According to ML-r2SCAN, Sr3Sc2P4 (space group C2/c) has an ion-clamped dielectric constant (r²SCAN) of 7.13. According to ML-r2SCAN, Cu₂AgGe (space group No. 63) has an enthalpy of formation of 0.09 eV per atom.